Estimated by a model fitted to DFT

* BN in F-43m, S on N's site next to interstitial Cl: estimated HSE06 E_B (neutral) 2.68 eV
* HfSiO4 in I41/amd, B interstitial in the +1 charge state, zircon-type: estimated r2SCAN hopping barrier for long-range diffusion 1.19 eV